A fitted model's guesses for real and hypothetical materials

With ML-HSE06 with spin–orbit coupling, we obtain for InP/In0.25Al0.75As0.375Sb0.625 on GaSb(001) (remark: this method failed a lab check) a conduction-band offset (second layer minus the first layer) of 0.83 eV.
Calculations on the junction between Cd₀.₃₇₅Mg₀.₆₂₅S₀.₁₈₇₅Te₀.₈₁₂₅ and Hg₀.₃₇₅Cd₀.₆₂₅Se₀.₅₆₂₅Te₀.₄₃₇₅, (001) orientation, at the in-plane lattice constant of Hg₀.₆₂₅Mg₀.₃₇₅Te with ML-HSE06 with spin–orbit coupling (remark: this method failed a lab check) yield a conduction-band offset (second layer minus the first layer) of -1.21 eV.